Neural-network predictions for real and hypothetical materials.

| formula | symmetry | theory | total (electronic + ionic) dielectric constant |
|---|---|---|---|
| monoclinic KNa5Ba3O6 | No. 11 | ML-r2SCANh | 15.9 |
| MgAl2Si3O10 | P-1 | ML-DFT-HSE06 | 7.0 |
| orthorhombic tin monoxide | No. 29 | ML-r2SCAN and r2SCAN+rVV10 | 11.0 |
| trigonal TiMn4Ge3Te4O24 | No. 163 | ML-r2SCAN+U and HSE06 | 12.8 |
| Ca5Ga6O14 | Cmc21 | ML-PBE0 | 10.4 |
| monoclinic LiMnInTe3 | No. 8 | ML-r2SCAN+rVV10 and PBEsol+U | 9.8 |
| rhombohedral Rb2MnNb6Cl18 | No. 148 | ML-r2SCAN+U and HSE06 | 8.3 |
| monoclinic Sr2La2NiTe2O12 | No. 4 | ML-r2SCAN+U and HSE06 | 15.7 |